Estimates, from a fitted model

Columns: ML-estimated band-gap energy [eV]; ML-estimated static dielectric constant; ML-estimated room-temperature thermal conductivity [W/(m K)]; ML-estimated Debye temperature [kelvins]; ML-estimated melting point [kelvin]
Fm-3m Cs2SnBr1.12Cl4.88, 4.14 6.3 0.65 128 791
Sm₁.₉₄Bi₀.₀₆O₃, 4.65 20.2 2.56 370 2411
AlCdOP, 2.28 11.5 6.0 359 1672
Cu₂MnGeTe₀.₁₂S₃.₈₈, 2.17 10.0 2.04 303 1131
La4Si3Se6O6, 3.04 13.9 1.85 270 1497
CeP0.94Sb0.06S, 0.74 18.7 1.67 307 1772
Ba₂Ag₁₂Ge₃Se₈S₆, 1.60 11.5 0.207 176 1066
Na₀.₉₅Rb₀.₀₅CoO₂, 1.79 9.7 9.7 614 1790
Rb₀.₆K₁.₄Cd₂Te₃, 2.10 10.7 0.52 139 1050
ZnSc2S3.24Se0.76, 1.88 13.8 2.90 340 1702
Cs₂AgDy₀.₄Sb₀.₆Br₆, 2.36 11.4 0.283 140 855
Mn(TeO₄)₂, 2.06 15.4 11.2 522 1258
Ca₃EuMg₆Cd₂Sb₈, 0.76 18.9 1.64 242 1292
Ba3ScCrO6, 2.55 16.4 1.68 379 2091
Ba₂Eu₂O₅ (No. 46), 3.38 19.5 2.22 300 2108
Ag2.85K0.15AsS4, 1.85 9.8 0.327 191 866
Cs₂KBi₀.₉₇Er₀.₀₃Cl₆, 3.37 9.7 0.418 155 925
K2HBr2I, 5.25 5.9 0.65 145 584
Ga₀.₀₄Cr₁.₉₆NiS₄, 0.72 17.8 2.33 377 1362
CuSb0.21Bi0.79S2, 1.01 28.6 0.55 227 913
GaCoO₃ (No. 99), 2.08 12.9 9.4 529 1710
Bi1.25Sb0.75Te1.36Se1.64, 0.23 137 0.78 175 917
B₀.₇₅Al₀.₂₅P, 2.07 9.9 78 790 2031
Ba₁.₇₁₁₁Sr₀.₀₅₂₉H₂.₅₂₉I, 3.08 10.2 1.58 204 1100